ML-HSE06 predicts that PbZnLi2Se4 (space group Cm) has a predicted electronic band gap of 0.9 eV.

ML-BEEF-vdW, on RPBE's structures gives a ZnCa2SbP(11-1) slab (space group P2_1/m) a H adsorption energy (BEEF-vdW) of 0.3 eV.

an ML model of a dielectric-dependent hybrid + spin-orbit coupling predicts that a PbZrO3/LaYO3 heterostructure, pseudomorphic on SrHf0.75Ti0.25O3(001) (remark: this method failed a lab check) has a conduction band offset (LaYO3 relative to PbZrO3) of 2.9 eV.

ML-r²SCAN+rVV10 predicts that the (10-10) surface of PrInTeO (space group P6mm) has a specific surface energy of 0.6 J m-2.

ML-r2SCAN gives Pt3Nb2Ta (space group Pmma) a bulk modulus K of 259 GPa.

ML-r²SCAN+rVV10 gives InAuSe2 (space group P-42_1m) (remark: without LO-TO splitting) a highest phonon wavenumber at q = 0 (without LO–TO splitting) of 235 cm⁻¹.

ML-r2SCAN gives IrLuCaRa2SO10 (space group P2_1/c) an average electron effective mass of 9 m₀.

ML-PBEsol predicts that the (111) surface of Mn3Nb2 (space group Fddd) has a specific surface energy of 3.1 J m-2.

ML-r2SCAN predicts that Fe2Al5Zr3Si4 (space group Cmcm) has a bulk modulus K of 140 GPa.

ML-HSE06 + spin-orbit coupling gives an In0.625Al0.375As0.5Sb0.5/InGaSb (31.25% In) heterostructure, pseudomorphic on Ge(110) (remark: this method failed a lab check) a conduction band offset (In0.3125Ga0.6875Sb relative to In0.625Al0.375As0.5Sb0.5) of 0.0 eV.

ML-r2SCAN predicts that amorphous SiO2/HfO2 with an oxide layer of 75% Pr and 25% Ga (remark: a learned potential made the glass; this method failed a lab check; the HfO2 is largely crystalline) has a Vth change of -0.49 V.

ML-HSE06 gives a V2Zr18O41(010) slab (space group P-1) (from the bulk band edges) an ionization potential of 7.8 eV.

ML-r²SCAN with HSE06 band edges predicts that ZrGa2 on Ge(001) (remark: this method failed a lab check) has an n-SBH of 0.4 eV.

ML-r2SCAN gives CuAl2O4 (copper aluminate) (space group Imma) a formation energy from the elements of -2.5 eV per atom.

ML-r²SCAN+rVV10 gives C17H10BrP3O2 (space group P-1) an effective mass of a hole (m*h) of 8 m₀.

ML-r²SCAN+rVV10 predicts that amorphous In45Zn39Mg16 oxide (remark: a learned potential made the glass) has a formation energy per atom (E_form) of -1.8 eV per atom.

ML-HSE06 gives a neutral O vacancy defect (Vac_O) in TaZr2GaO8 (space group I-4) (μ_O at the O-rich limit) an E_f of 5.1 eV.

ML-r²SCAN+rVV10 predicts that C22H18CdAl8O8 (space group P-1) has an average electron effective mass of 4 m₀.

ML-r²SCAN+rVV10 gives Ar(111) [Fm-3m]/YPt2(110) [Fd-3m] (remark: this method failed a lab check) an ideal work of separation of 0.3 J m-2.

ML-r2SCAN predicts that an Ag3Co electrode on amorphous HfSiO4 (remark: a learned potential made the glass; this method failed a lab check) has an eWF of 4.2 eV.

ML-r²SCAN+rVV10 predicts that I41/amd Sn(100) on I41/amd NbBO4(100) (remark: this method failed a lab check) has an ideal work of separation of 0.6 J m-2.

ML-HSE06 on a learned potential's paths predicts that O vacancy diffusion in La2OSi2N4 (space group P-1) (ion charge: -2, path: the easiest) has a migration energy barrier of 1.4 eV.

ML-r²SCAN+rVV10 with HSE06 band edges gives Mo(110) on top of LaScO3(010) (orthorhombic perovskite structure) an n-SBH of 2.3 eV.

ML-r²SCAN+rVV10 gives double-layer ThTe2Br2 (remark: this method failed a lab check) a W_sep of 0.23 J m-2.

ML-r²SCAN+rVV10 predicts that glassy Al-doped TeO2 (22 cation % Al) (remark: a learned potential made the glass) has a formation energy per atom (E_form) of -1.5 eV per atom.

ML-r2SCAN gives an InLa(211) slab (space group P4/mmm) a vacuum work function of 3.0 eV.

ML-HSE06 predicts that a C6H6Cl2MnN2Se2(001) slab (space group C2/c) (from the bulk band edges) has an ionization potential of 5.8 eV.

ML-r2SCAN predicts that WSn3O6 (space group R-3m) has an ε∞ (r2SCAN) of 5.5.

ML-HSE06 predicts that a neutral N vacancy defect (Vac_N) in WSn3N6 (space group I-4) (μ_N at the N-rich limit) has an E_f of 0.8 eV.

ML-HSE06 predicts that NbPrSrBaO6 (space group P2_1) (remark: 4f levels left out) has a predicted electronic band gap of 4.8 eV.

an ML model of a dielectric-dependent hybrid + spin-orbit coupling predicts that a K0.5Na0.5Ta0.75Sb0.25O3/LaAlO3 heterostructure, pseudomorphic on LaAlO3(001) (remark: this method failed a lab check) has a valence band offset (K0.5Na0.5Ta0.75Sb0.25O3 relative to LaAlO3) of -0.4 eV.

ML-r²SCANh predicts that Cs2PdC2O6 (space group C2/m) has a total (electronic + ionic) dielectric constant of 5.6.